Surrogate-model predictions

NiSi3P4(100) (I-42m) on BaO2(001) (I4/mmm) was studied in ML-predicted r²SCAN+rVV10, where its work of separation (WoS) equals 1.6 J m-2. Within ML-predicted r²SCAN+rVV10, the LaOCl(001)–CuZn(110) interface (remark: this method failed a lab check: a work of adhesion's change between two substrates) is found to have an interfacial cleavage energy of 0.4 J m-2. NiAl(110) (Pm-3m) on Al(111) (Fm-3m) was studied in ML-predicted r²SCAN+rVV10, where its work of separation (WoS) equals 2.51 J m-2. Within ML-predicted r²SCAN+rVV10, the Si2N2O(110)–CoAl(110) interface (remark: this method failed its lab check) is found to have an interfacial cleavage energy of 1.91 J m-2. TiN(100) (Fm-3m) on CaMg2N2(0001) (P-3m1) was studied in ML-predicted r²SCAN+rVV10 (remark: this method failed a lab check: work of separation), where its work of separation (WoS) equals 1.35 J m-2. Within ML-predicted r²SCAN+rVV10, Sc2C(0001) (P-3m1) on PrOBr(001) (P4/nmm) (remark: this method failed a lab check: work of separation) is found to have a work of separation (WoS) of 0.87 J m-2. Within ML-predicted r²SCAN+rVV10, Pt5Se4(001) (P21/c) on Sc2Si2O7(010) (C2/m) (remark: this method failed a lab check: work of separation) is found to have a work of separation (WoS) of 0.65 J m-2. WSi2(110) (I4/mmm) on Ac(100) (Fm-3m) was studied in ML-predicted r²SCAN+rVV10, where its work of separation (WoS) equals 2.67 J m-2. P6/mmm SrPd5(10-10) on I41/amd YSi2(001) was studied in ML-predicted r²SCAN+rVV10, where its work of separation (WoS) equals 4.06 J m-2. Within ML-predicted r²SCAN+rVV10, Ag2BaGeS4(001) (I-42m) on KI(100) (Fm-3m) is found to have a work of separation (WoS) of 0.38 J m-2. AgAlTe2(101) (I-42d) on AgI(110) (F-43m) was studied in ML-predicted r²SCAN+rVV10, where its work of separation (WoS) equals 0.31 J m-2. Within ML-predicted r²SCAN+rVV10, Ta2N(0001) (P-31m) on TmIn3(110) (Pm-3m) is found to have a work of separation (WoS) of 3.15 J m-2. Within ML-predicted r²SCAN+rVV10, Pnma Cr3C2(101) on P63/mmc Sr(10-11) is found to have a work of separation (WoS) of 2.5 J m-2. Within ML-predicted r²SCAN+rVV10, the Ta2Si(112)–Na(110) interface (remark: this method has passed no lab check, and failed one on pairs that react) is found to have an interfacial cleavage energy of 1.39 J m-2. Within ML-predicted r²SCAN+rVV10, ZrSi(010) (Cmcm) on HfO2(001) (P42/nmc) (remark: this method failed a lab check: work of separation) is found to have a work of separation (WoS) of 1.03 J m-2. Within ML-predicted r²SCAN+rVV10, Al(001) on YAlO3(010) (orthorhombic perovskite structure) (remark: this method failed a lab check: a work of adhesion's change between two substrates) is found to have an interfacial cleavage energy of 2.3 J m-2. Within ML-predicted r²SCAN+rVV10, Pnma BaI2(100) on I-4 ZnAl2Se4(100) is found to have a work of separation (WoS) of 0.67 J m-2. Im-3m W(111) on P6/mmm VB2(10-11) was studied in ML-predicted r²SCAN+rVV10, where its work of separation (WoS) equals 4.4 J m-2. Within ML-predicted r²SCAN+rVV10, MgH2(101) (P42/mnm) on BeAl2O4(100) (Pnma) is found to have a work of separation (WoS) of 1.86 J m-2. Ir4Si5(001) (P21/m) on PtIn2(111) (Fm-3m) was studied in ML-predicted r²SCAN+rVV10, where its work of separation (WoS) equals 2.01 J m-2. Pnma Ni2Ge(101) on P-31m Ta2N(10-10) was studied in ML-predicted r²SCAN+rVV10, where its work of separation (WoS) equals 3.72 J m-2. Within ML-predicted r²SCAN+rVV10, Cmcm ScSi(010) on Fm-3m Fe3Al(110) is found to have a work of separation (WoS) of 2.9 J m-2. CoAl(111) (Pm-3m) on Nb2Se(001) (C2/m) was studied in ML-predicted r²SCAN+rVV10, where its work of separation (WoS) equals 2.5 J m-2. SrSi6N8(110) (Imm2) on KCl(100) (Fm-3m) was studied in ML-predicted r²SCAN+rVV10, where its work of separation (WoS) equals 0.52 J m-2. Within ML-predicted r²SCAN+rVV10, NiAs(10-10) (P63/mmc) on Hf3Si2(110) (P4/mbm) is found to have a work of separation (WoS) of 4.23 J m-2. Within ML-predicted r²SCAN+rVV10, Fm-3m Cu(100) on R-3m KSmS2(0001) (remark: this method failed a lab check: work of separation) is found to have a work of separation (WoS) of 0.3 J m-2. Zr2Si(001) (I4/mcm) on ZrO2(11-1) (P21/c) was studied in ML-predicted r²SCAN+rVV10 (remark: this method failed a lab check: work of separation), where its work of separation (WoS) equals 2.48 J m-2. Within ML-predicted r²SCAN+rVV10, CrB(111) (Cmcm) on W(100) (Pm-3n) is found to have a work of separation (WoS) of 5.62 J m-2. Nb3Ge(100) (Pm-3n) on Li3P(0001) (P63/mmc) was studied in ML-predicted r²SCAN+rVV10 (remark: this method failed a lab check: work of separation), where its work of separation (WoS) equals 1.76 J m-2. Within ML-predicted r²SCAN+rVV10, BaMoO3(100) (Pm-3m) on PbF2(110) (Fm-3m) (remark: this method failed a lab check: work of separation) is found to have a work of separation (WoS) of 1.3 J m-2. Within ML-predicted r²SCAN+rVV10, Pbcn V2C(010) on P42/mnm TaO2(100) is found to have a work of separation (WoS) of 3.49 J m-2. Within ML-predicted r²SCAN+rVV10, IrGe4(10-11) (P3121) on CoSi2(111) (Fm-3m) is found to have a work of separation (WoS) of 2.3 J m-2.